Machine-learning estimates, not calculations

## α-Al2O3, Ge at a site normally held by Al immediately neighbouring the Fe_i defect
ML-estimated HSE06 results
pair binding energy (Ge_Al(+1) + Fe_i(0) → Ge_Al–Fe_i(+1)): 0.42 eV

## polar orthorhombic HfO2, nearest-neighbor pair of an extra, interstitial Li atom and a F_O substitution
estimated HSE06 results
binding energy (positive if they attract) (F_O(-1) + Li_i(-2) → F_O–Li_i(-3)): 0.93 eV

## 4H-SiC [P63mc], complex of a Lu_Si substitution and a N atom at an interstitial site
estimated HSE06 results
binding energy (positive if they attract) (Lu_Si(+1) + N_i(+1) → Lu_Si–N_i(+2)): 1.11 eV